Learned estimates of DFT results (not simulated directly):

## Mn3Rh2Te3O18 [R32]
ML-r²SCAN+rVV10 results
shear modulus: 72 GPa

## Fe3Mo4Si5 [Amm2]
ML-DFT-r2SCAN results
shear modulus: 121 GPa

## Bi2Co(SO4)2(MoO3)2 [P-1]
ML-r²SCAN+U results
shear modulus: 35.6 GPa

## RuIrBaAl [Pm]
ML-DFT-r2SCAN results
shear modulus: 28.3 GPa

## Fe5GaB4 [Pmmm]
ML-DFT-r2SCAN results
shear modulus: 131 GPa

## AgPt5As [P4/mmm]
ML-DFT-r2SCAN results
shear modulus: 56 GPa

## Al3Co4Nb [R-3m]
ML-DFT-r2SCAN results
shear modulus: 110 GPa

## La6N [P-31m]
ML-DFT-r2SCAN results
shear modulus: 16.1 GPa

## Co12Sc6Mg2Hf3P16 [Pm]
ML-DFT-r2SCAN results
shear modulus: 94 GPa

## D019 AlZr3
ML-DFT-r2SCAN results
shear modulus: 52 GPa

## B10As3P3S6 [Cc]
ML-r²SCAN+rVV10 results
shear modulus: 112 GPa

## ZrCo3Ge2 [C2/m]
ML-DFT-PBEsol results
shear modulus: 86 GPa

## BiSrLiO3 [P2_13]
ML-DFT-r2SCAN results
shear modulus: 17.9 GPa

## V2NpPoO8 [Cm]
ML-r²SCAN+U results
shear modulus: 37.1 GPa

## Li2Sm2Bi3 [Cmcm]
ML-DFT-r2SCAN results
shear modulus: 27.6 GPa

## LaTaMg6 [P-6m2]
ML-DFT-PBEsol results
shear modulus: 19.7 GPa